Formula, Space group, Functional, Im ε_inter at ħω = 1.5 eV
Sr2Ru2Si2Ni, "C2/m, monoclinic", ML-r²SCAN, 16.7
Ca2Rh4Ga3Sn, "P-4m2, tetragonal", ML-r²SCAN, 24.1
LaBaZnZr, F-43m, ML-r²SCAN, 25.6
Mg6Zn2Al, "Immm, orthorhombic", ML-r²SCAN, 38.1
La2TaAl2Fe12Mo, "Cmmm, orthorhombic", ML-r²SCAN, 30.6
Au6TiSb, "P4/mmm, tetragonal", ML-r²SCAN, 32.7
MgAg2GaSn2, "P-6m2, hexagonal", ML-r²SCAN, 35.3
Nb36Sn9SbIr10, "R3m, rhombohedral", ML-r²SCAN, 36.6
Ca6Y2MgIn2Si, R3, ML-r²SCAN, 20.4
SAuCuGa2, P4/nmm, ML-r²SCAN, 20.3
Y2RuLiIn, "P2_1/m, monoclinic", ML-r²SCAN, 23.2
YCr3NiPt5, R3m, ML-r²SCAN, 34.8
ZnOs2Pt, P4mm, ML-r²SCAN, 44.4
BaSr2Au, "Cmcm, orthorhombic", ML-r²SCAN, 15.1
Nb2Se3, P21/m, ML-r²SCAN, 10.3
Ba2AgIn, "P4/mmm, tetragonal", ML-r²SCAN, 11.6
AgRh4Te8, "F-43m, cubic", ML-r2SCAN+rVV10, 13.1
ZrMoNi4, "Pmmm, orthorhombic", ML-r²SCAN, 33.3
LaTi5Ca2, "Immm, orthorhombic", ML-r²SCAN, 27.2
Ba3Pd4Si4, "Immm, orthorhombic", ML-r²SCAN, 16.8
La2Ag4SiAs3, "P-4m2, tetragonal", ML-r²SCAN, 15.9
Y2Hf12B8C9, "Pmmm, orthorhombic", ML-r²SCAN, 14.6
U3B13Os12Pd2, Pmma, ML-r²SCAN, 28.4
ordered Ba0.25Ca0.75Pd2, "R3m, rhombohedral", ML-r²SCAN, 29.3